At the ML-DFT (PBEsol) level, NaY3CuAu3Te4 [P63/mmc] shows an E_f of -0.89 eV/atom. According to ML-r2SCAN meta-GGA, MoNi5Ti3Zn6 [Cmcm, No. 63] has a bulk elastic modulus of 158 GPa. At the ML-r²SCAN+rVV10 level, Fr4Na2BeBi3H3 [P-1] shows an electron effective mass of 0.262 m_e. According to ML-r2SCAN meta-GGA, V_N× in Al4Ba3N12W3 [R32, No. 155] (N-rich conditions) has a formation energy of 3.46 eV. According to ML-r2SCAN meta-GGA, Al2MgP4Si [P-42m, No. 111] has an E_f of -0.59 eV/atom. At the ML-r²SCAN+rVV10 level, the (332) surface of Ca5Bi3O [I4/mcm] shows a work function Φ of 3.49 eV. At the ML-r²SCAN+rVV10 level, CuF12Fe2HfO4Si2(001) surface [C2/c, No. 15] shows a surface energy of 0.76 J/m^2. According to ML-r2SCAN meta-GGA, In2Te3Se2 [Cc] has a mh of 0.99 m_e. According to ML-r2SCAN meta-GGA, glassy Ta76Pd10B10P4 (remark: a learned potential made the glass) has a material density of 15.06 g/cm^3. At the ML-r2SCAN meta-GGA level, AlC2O2Sc8Zn [Amm2, No. 38] shows a modulus of rigidity (G) of 76 GPa. At the ML-r²SCAN+rVV10 level, B (01-12)/Ni3C (10-14) (remark: this method failed a lab check) shows a work of separation (WoS) of 4.48 J/m^2. According to ML-HSE06 hybrid DFT, Be5S6Sr [C2/m, No. 12] has an ion-clamped dielectric constant of 4.69. According to ML-r²SCAN with HSE06 band edges, a LaIr5 contact to 4H-SiC (0001) (remark: this method failed a lab check) has a Schottky barrier height for electrons of 1.37 eV. At the ML-r²SCAN+U level, InNi10O16V2 [R-3, No. 148] shows a modulus of rigidity (G) of 82 GPa. At the ML-r²SCAN with HSE06 band edges level, a ScIn3 contact to Si (001), with Ir segregated at the interface (remark: this method failed a lab check) shows a Schottky barrier height for electrons of 0.20 eV. According to ML-r2SCAN meta-GGA, (Al2O3)0.326(SiO2)0.611(La2O3)0.062 glass (remark: a learned potential made the glass) has a dielectric constant κ (static) of 7.41.